AlMnWO₆ (#102) by ML-r2SCAN+U => splitting between the top valence band and the next same-spin band 0.059 eV
Co₉(PTe₄)₈ (#2) by ML-r2SCAN+U => splitting between the top valence band and the next same-spin band 0.029 eV
UVCl6 (C2/m) by ML-r2SCAN+U+rVV10 => splitting between the top valence band and the next same-spin band 0.038 eV
BeFeTcO₅ (#43) by ML-r2SCAN+U => splitting between the top valence band and the next same-spin band 0.007 eV
DyMn₅Nb₄Ag₂O₁₉ (#160) by ML-r2SCAN+U => splitting between the top valence band and the next same-spin band 0.020 eV
CaCuV₂O₇ (#62) by ML-DFT (r2SCAN) => splitting between the top valence band and the next same-spin band 0.000 eV
Na3Cu2IrO6 (C2/m) by ML-DFT (r2SCAN) => splitting between the top valence band and the next same-spin band 0.072 eV
MnInGaF₆ (#149) by ML-r2SCAN+U+rVV10 => splitting between the top valence band and the next same-spin band 0.555 eV
RuOCl₂ (#4) by ML-DFT (r2SCAN) => splitting between the top valence band and the next same-spin band 0.004 eV
LaNpO5 (C2/c) by ML-DFT (r2SCAN) => splitting between the top valence band and the next same-spin band 0.125 eV
Sr₂FeTa₂O₈ (#15) by ML-r2SCAN+U => splitting between the top valence band and the next same-spin band 0.129 eV
ZnCo₂MnO₄ (#20) by ML-r2SCAN+U => splitting between the top valence band and the next same-spin band 0.007 eV
LaCrO₃ (#74) by ML-r2SCAN+U => splitting between the top valence band and the next same-spin band 0.009 eV
VAsO₄ (#132) by ML-r2SCAN+U => splitting between the top valence band and the next same-spin band 0.002 eV
K₂GdYO₄ (#119) by ML-DFT (r2SCAN) => splitting between the top valence band and the next same-spin band 0.003 eV
C14H32Al2CoO18 (P-1) by ML-r2SCAN+rVV10 => splitting between the top valence band and the next same-spin band 0.102 eV
AgVF₅ (#15) by ML-r2SCAN+U => splitting between the top valence band and the next same-spin band 0.065 eV
CsCuF5 (Immm) by ML-DFT (r2SCAN) => splitting between the top valence band and the next same-spin band 0.339 eV
PdMn₃Cl₈ (#12) by ML-r2SCAN+U+rVV10 => splitting between the top valence band and the next same-spin band 0.056 eV
AgNi₂ReO₆ (#146) by ML-r2SCAN+U => splitting between the top valence band and the next same-spin band 0.016 eV
InCrF₄ (#12) by ML-r2SCAN+U => splitting between the top valence band and the next same-spin band 1.203 eV
C16H24CoKO10 (R3) by ML-r2SCAN+rVV10 => splitting between the top valence band and the next same-spin band 0.014 eV
EuCO₂ (#62) by ML-DFT (r2SCAN) => splitting between the top valence band and the next same-spin band 0.001 eV
CaMnSi₂O₇ (#5) by ML-r2SCAN+U => splitting between the top valence band and the next same-spin band 0.086 eV
CsNa₇Ni₄F₁₆ (#164) by ML-r2SCAN+U => splitting between the top valence band and the next same-spin band 0.002 eV
NbMo2As8 (Cm) by ML-r2SCAN+U => splitting between the top valence band and the next same-spin band 0.089 eV
Mg₂NiF₆ (#146) by ML-r2SCAN+U => splitting between the top valence band and the next same-spin band 0.001 eV
CoTa₂O₆ (#167) by ML-r2SCAN+U => splitting between the top valence band and the next same-spin band 0.005 eV
Rb₃Mn(NO₃)Cl₄ (#62) by ML-r2SCAN+U => splitting between the top valence band and the next same-spin band 0.000 eV
Ba8MnMo4SO20 (P1) by ML-DFT (r2SCAN) => splitting between the top valence band and the next same-spin band 0.077 eV
Cs₂Nb₉Cu₆B₃O₂₈ (#1) by ML-r2SCAN+U => splitting between the top valence band and the next same-spin band 0.018 eV
FeNbVO₆ (#102) by ML-r2SCAN+U => splitting between the top valence band and the next same-spin band 0.000 eV